Estimates, from a fitted model

For each compound: ML-estimated direct gap E_g^d [eV]; ML-estimated E_g [eV]; ML-estimated enthalpy of formation ΔH_f [eV/atom]; ML-estimated volume per atom [Å³]
Mo3H18N3Bi2I9: 1.90, 1.25, -0.32, 19.19
Hg3N (Pm-3m): 0.90, 0.60, 0.36, 21.4
Sn2Ag2Mn3Se8: 1.18, 1.30, -0.54, 25.2
Sb0.005Mo0.995Se2 (P63/mmc, no. 194): 1.47, 1.42, -0.80, 20.1
Al0.11Ga1.89O3: 5.23, 5.06, -2.32, 10.43
ZrSN: 2.32, 2.03, -1.65, 15.17
Ti4Ba3CaO12: 3.65, 3.39, -3.45, 12.48
Sn2Ag2Sr3Se8 (I-43d, no. 220): 1.83, 1.59, -1.13, 26.9
CaGa4SnB2C6: 2.44, 1.66, 0.02, 12.91
In2Tl2SeO3: 2.08, 1.94, -1.16, 20.4
Al1.02In1.96Ga1.02P3.97As0.03: 2.34, 2.20, -0.49, 22.7
Al0.8Ca0.2N0.94 (Fm-3m, no. 225): 4.79, 4.53, -1.54, 11.31
Ba2BiNbS6: 1.56, 1.28, -1.44, 25.9
Cs2Gd2As2S9: 2.81, 2.59, -1.23, 28.1
Sn0.98Ag0.02O (P4/nmm): 2.63, 1.09, -1.46, 18.03
Bi2Te2.21O0.79: 0.40, 0.28, -0.42, 29.0
Ag6Al2Nb2S11: 2.45, 2.25, -0.73, 22.2
Sn0.97In0.03S: 1.27, 1.09, -0.51, 24.7
AlCe2N3 (C2/c, no. 15): 1.77, 2.45, -1.77, 14.27
(SrH3OH3)3Nb2I9: 2.49, 1.97, -0.86, 19.74
Al0.02B0.98N: 6.48, 5.99, -1.33, 7.43
Y0.6Sc0.4N: 1.69, 1.43, -2.04, 13.08
STc2O6: 1.96, 1.68, -1.43, 13.04
Y2Pb2O7: 2.71, 2.79, -2.36, 13.57